About these data: all values are estimated by a machine-learned model of the named method and are neither calculated nor measured. Some random noise has been added.

Within ML-estimated r²SCAN, the interfacial work of separation (both surfaces relaxed, impurity retained by the one that binds it more strongly) for an overlayer of Ca(111) on N-ended ε-Fe2N-structured Ta<sub>2</sub>N(11-21) with 1.3e15 nitrogen atoms per square centimetre at the buried interface (remark: not checked against measurements) comes to 0.87 J m⁻².
In the case of a film of In(101) on rhombohedral MoB2-structured MoB<sub>2</sub>(10-14) with titanium impurities at 1.2e15 cm⁻² at the interface (remark: this method has passed no lab check, and failed one on pairs that react), the relaxed work of separation (impurity left on the energetically preferred surface) from ML-estimated r2SCAN+rVV10 is 3.0 J m⁻².
The value we adopt for the ML-estimated r2SCAN+rVV10 relaxed separation work (lower of the values for leaving the impurity on the film or on the substrate) of the interface between RuAl(110) and rock salt-structured NaCl(110) containing a sheet density of 9.1e14 nitrogen atoms per cm² (remark: this method failed a lab check: a work of adhesion's change between two substrates) is 0.4 J m⁻².
Property: separation energy per unit area (after relaxation, impurity kept on the side that minimizes the energy); system: Ca(001) on Hf-ended aluminium diboride-structured HfB<sub>2</sub>(0001) with 1.4e15 atoms/cm² of oxygen between them (remark: this method has passed no lab check, and failed one on pairs that react); ML-estimated r2SCAN+rVV10 value: 2.2 J m⁻².
ML-estimated r2SCAN+rVV10 relaxed work of separation (cost per unit area of detaching the film, with the impurity on the more favourable face) for Au(111) on Co-ended FeSi-structured CoSi(111) with sulfur impurities at 7.0e14 cm⁻² trapped beneath the film (remark: this method has passed no lab check, and failed one on pairs that react): about 0.7 J m⁻².
The ML-estimated r2SCAN+rVV10 functional places the relaxed work of separation for SiO<sub>2</sub>(111) (α-cristobalite type) coated with Ag(111), with 11.4 boron atoms per square nanometre at the boundary (remark: this method failed a lab check: a work of adhesion's change between two substrates) at 0.8 J m⁻².
Estimated relaxed film-substrate work of separation for the interface between Au(111) and ZrO<sub>2</sub>(001) (baddeleyite type) containing 2.5e14 atoms/cm² of carbon (remark: not checked against measurements) (ML-estimated r²SCAN): 0.6 J m⁻².
For the relaxed work of separation (impurity left on the energetically preferred surface) for Au(111) bonded to CuAl2-structured Ta<sub>2</sub>Si(112) with nitrogen at a dose of 4.6e14 cm^-2 in between (remark: this method has passed no lab check, and failed one on pairs that react), the ML-estimated r2SCAN+rVV10 value is 2.0 J m⁻².
Method: ML-estimated r2SCAN+rVV10; property: impurity-modified work of separation; structure: the Cd(0001)/rock salt-structured HfC(001) interface after the addition of an amount of nitrogen equivalent to 2/3 ML (remark: this method has passed no lab check, and failed one on pairs that react); value: 0.9 J m⁻².
For Ag(001) deposited over 4.1 atoms of boron per square nanometre on Al<sub>2</sub>O<sub>3</sub>(0001) (corundum type) (remark: this method failed a lab check: a work of adhesion's change between two substrates), ML-estimated r2SCAN+rVV10 gives the film-substrate work of separation (including relaxation, with the impurity remaining on the surface where it is more stable) as 1.57 J m⁻².
If you need the film-substrate work of separation (including relaxation, with the impurity remaining on the surface where it is more stable) for Bi(0001) deposited over sulfur impurities at 1.1e15 cm⁻² on MnP-structured NiSi(210) (remark: not checked against measurements), ML-estimated r²SCAN gives 0.1 J m⁻².
With exchange and correlation described by ML-estimated r2SCAN+rVV10, the separation energy per unit area (after relaxation, impurity kept on the side that minimizes the energy) for scheelite-structured HfGeO<sub>4</sub>(001) coated with Ag(001), with 3.4e14 atoms/cm² of nitrogen at the boundary (remark: this method failed a lab check: a work of adhesion's change between two substrates) is about 0.65 J m⁻².
We consider the Ir(111)/Pt-ended delafossite-structured PtCoO<sub>2</sub>(0001) junction incorporating aluminum impurities at 2.1e14 cm⁻² (remark: not checked against measurements), for which the ML-estimated r²SCAN interfacial work of separation (both surfaces relaxed, impurity retained by the one that binds it more strongly) is 4.17 J m⁻².
Modelling Re(0001) on TiO<sub>2</sub>(101) (rutile type) with an amount of hydrogen equivalent to 0.87 ML where the two meet (remark: this method failed a lab check: a work of adhesion's change between two substrates) with ML-estimated r2SCAN+rVV10, one finds that the work of separation (relaxed, with the impurity staying on whichever surface gives the lower energy) is 0.74 J m⁻².
For the W(110)/ZrO<sub>2</sub>(110) (polar orthorhombic hafnia type) interface after the addition of an amount of carbon equivalent to 0.64 ML (remark: not checked against measurements), the relaxed film-substrate work of separation expected from ML-estimated r²SCAN is about 0.8 J m⁻².
For the work of separation (relaxed separated slabs minus the joined interface, per unit area, with the impurity on its preferred side) for the NiAl(110)/FeSi-structured CoSi(001) junction incorporating chlorine at an areal density of 7.8 nm^-2 (remark: this method has passed no lab check, and failed one on pairs that react), the ML-estimated r2SCAN+rVV10 value is 0.67 J m⁻².
The ML-estimated r²SCAN functional places the relaxed work of separation (impurity left on the energetically preferred surface) for TiN(001) on Zr-ended orthorhombic perovskite-structured SrZrO<sub>3</sub>(010) with boron at 11.1 atoms per nm² trapped beneath the film (remark: not checked against measurements) at about 1.3 J m⁻².
Here the work of separation for the Ag(001)-on-Si-ended A15-structured V<sub>3</sub>Si(111) interface carrying 0.43 ML of carbon (remark: not checked against measurements) is given by ML-estimated r²SCAN as about 1.60 J m⁻².
